Approximate values: calculated results with some random noise added.

With the approximate HSE06 functional, the E<sub>m</sub> (3D) for helium interstitial migration in strontium titanium trioxide (I4/mcm, tetragonal, neutral charge state) works out to 1.4 eV.
Based on approximate r2SCAN, the ΔE<sub>m</sub> for migration in the (0 0 1) plane for titanium interstitial migration in gallium mononitride (P6<sub>3</sub>mc, wurtzite, 2+ charge state, unpaired electrons: 2) (remark: If the spin changes on the way, to 0 unpaired electrons, the barrier in r2SCAN could be as low as 1.26 eV; If the spin changes on the way, to 0 unpaired electrons, the barrier in HSE06 could be as low as 1.52 eV) is estimated at about 2.0 eV.
For reference, the approximate HSE06 E<sub>m</sub> (3D) for carbon interstitial migration in zinc telluride (F-43m, zinc-blende, neutral charge state) is about 1.10 eV.
Evaluating the migration energy (E<sub>m</sub>) parallel to [0 0 1] for C migration by the vacancy mechanism in SnO2 (P42/mnm, rutile, on O's site, paired with a vacancy of O, charge 0, unpaired electrons: 2) (remark: At the lowest form or the saddle a carrier is only weakly bound, and spreads over much of the supercell) with approximate r2SCAN gives 3.0 eV.
The approximate HSE06 number for the E<sub>m</sub> (3D) of beryllium interstitial migration in yttrium aluminium garnet (Ia-3d, garnet, 2+ charge state) is about 1.09 eV.
The approximate r2SCAN number for the ΔE<sub>m</sub> for migration in the (0 0 1) plane of Ni migration by the interstitial mechanism in BeO (P63mc, wurtzite, charge +2, unpaired electrons: 2) is 0.56 eV.
Based on approximate r2SCAN, the E<sub>m</sub> (3D) for chlorine interstitial migration in gallium monoarsenide (F-43m, zinc-blende, 1+ charge state) is estimated at 0.69 eV.
With approximate HSE06, the E<sub>m</sub> (3D) for tellurium-vacancy-assisted migration of tellurium-site chlorine in cadmium(II) telluride (F-43m, zinc-blende, 3+ charge state) (remark: The guest and the vacancy have formal charges of one sign, so they may repel, and be kept together only by the definition; The lowest form's or the saddle's largest moves, in the smaller cell and then in HSE06, add up to over 0.8 Å, so HSE06's value is less sure) is 1.51 eV.
As for titanium interstitial migration in zirconium(IV) silicate (I4<sub>1</sub>/amd, zircon-type, 4+ charge state) (remark: In r2SCAN a form with the displaced host atom further from the guest, or the host further rearranged, lies up to 0.6 eV below the lowest compact form), the migration energy (E<sub>m</sub>) parallel to [0 0 1] with approximate r2SCAN comes out at 0.61 eV.
Here the E<sub>m</sub> (3D) for argon interstitial migration in germanium (Fd-3m, diamond-cubic, neutral charge state) is given by approximate HSE06 as about 1.59 eV.
